# Learned estimates of DFT results for real and hypothetical materials (not first-principles results)

Si(100)–CuSe2 interface, with segregated H by ML-r2SCAN with HSE06 band edges (remark: this method failed a lab check) → n-type barrier height 0.28 eV
trigonal SrV2F6 (P-31m, No. 162), temp. 300 K by ML-r2SCAN+U → kL (no isotope scattering) 4.3 W m⁻¹ K⁻¹
BAs(110)–YCu2 interface by ML-r2SCAN → interfacial energy -0.44 J m-2
amorphous Y71Mo25Al4 oxynitride with 31% N by ML-r2SCAN+rVV10 (remark: a learned potential made the glass) → Young's modulus E 109 GPa
Fd-3m C(100) on I-4 Cu2ZnSnS4(001), fit 3 by ML-r2SCAN+rVV10 with HSE06 band edges → valence band discontinuity ΔEv (positive if higher in C) -0.59 eV
ZnTe/MgS, strained to InAs (001) by ML-HSE06 with spin–orbit coupling (remark: this method failed a lab check) → conduction band discontinuity ΔEc (positive if higher in MgS) -0.16 eV
Ti(0001) on Li2O(111) (antifluorite type) by ML-r2SCAN+rVV10 with HSE06 band edges → n-type barrier height 3.52 eV
H-terminated diamond(111)–ScH2 interface by ML-r2SCAN with HSE06 band edges (remark: this method failed a lab check) → n-type barrier height 4.59 eV
tetragonal LiAcOTe (P4/nmm, No. 129), (210)-oriented surface, from the bulk band edges by ML-HSE06 → E_vac − E_VBM 4.81 eV
Th4ZrC5 (I4/m), (001) surface by ML-r2SCAN → E_vac − EF 2.95 eV
La(001) on ScB2(10−11) (aluminium diboride type) by ML-r2SCAN+rVV10 (remark: this method failed a lab check) → reversible work per unit area to separate the interface into two free surfaces 2.39 J m-2
BaCoOTe (Cmcm) by ML-r2SCAN (remark: without LO-TO splitting) → maximum zone-center phonon frequency (no LO-TO splitting) 565 cm-1
orthorhombic Ge(SeO4)2 (Pmm2, No. 25) by ML-r2SCAN → effective mass (holes) 5.8 m₀
tetragonal RuPd3Pt4 (I4/mmm, No. 139) by ML-r2SCAN → Drude plasma energy ħΩ_p 4.76 eV
trigonal Sr3Zn2Cu2P4 (P-3m1, No. 164), (10-11)-oriented surface, from the bulk band edges by ML-r2SCAN → E_vac − E_VBM 2.76 eV
Cl in hcp Co at 500 K by ML-r2SCAN → free energy of solute segregation to grain boundaries -1.13 eV
amorphous In50Ga27Si23 oxide by ML-r2SCAN+rVV10 (remark: a learned potential made the glass) → Young's modulus E 97 GPa
orthorhombic K2SO4(010)/cubic NbRuSb(100) interface by ML-r2SCAN+rVV10 with HSE06 band edges → valence band discontinuity ΔEv (positive if higher in K2SO4) -4.62 eV
Zn(0001) on In2O3(01−12) (corundum structure) by ML-r2SCAN+rVV10 (remark: this method failed a lab check) → reversible work per unit area to separate the interface into two free surfaces 1.24 J m-2
LiY2AgP4Se12 (Pm) by ML-r2SCAN+rVV10 → G-modulus 13.5 GPa
orthorhombic Sc6CoNi5 (Cmmm, No. 65), (110)-oriented surface by ML-r2SCAN → E_surf 1.67 J m-2
cubic Tm3PtRh3 (Pm-3m, No. 221) by ML-r2SCAN → G-modulus 42.4 GPa
tetragonal YPdIn5 (P4/mmm, No. 123) by ML-r2SCAN → Drude plasma energy ħΩ_p 5.50 eV
trigonal Hf2(CN2)N2 (P-3m1, No. 164) by ML-HSE06 → optical permittivity ε_opt 5.58
P4/nmm LaOCl(001) on Fm-3m BaO(100), fit 2 by ML-r2SCAN+rVV10 with HSE06 band edges → valence band discontinuity ΔEv (positive if higher in LaOCl) -3.78 eV
monoclinic Cu2GaSiSe2S2 (C2, No. 5), (100)-oriented surface, from the bulk band edges by ML-HSE06 → E_vac − E_VBM 5.43 eV
ZnO(10-10)–Be5Au interface by ML-r2SCAN → interfacial energy -2.88 J m-2
rhombohedral ScCl3(0001) with a cubic LaPt2(111) overlayer by ML-r2SCAN+rVV10 (remark: this method failed a lab check) → work per unit area to separate the interface into two free surfaces 0.90 J m-2
orthorhombic PdSi(101) contact on matlockite-type PbBrF(001), coincidence cell 2 by ML-r2SCAN+rVV10 with HSE06 band edges (remark: this method failed a lab check) → n-type barrier height 0.48 eV
Fm-3m NdSe(100) on P3221 SiO2(01-11) by ML-r2SCAN+rVV10 with HSE06 band edges (remark: this method failed a lab check; 4f levels left out) → n-type barrier height 2.54 eV
amorphous La51Si41Ti8 oxide by ML-r2SCAN+rVV10 (remark: a learned potential made the glass) → per-atom formation energy -3.48 eV/atom
monoclinic SnGa7O9F7 (P2, No. 3) by ML-r2SCAN+rVV10 → predicted VBM–CBM gap 3.03 eV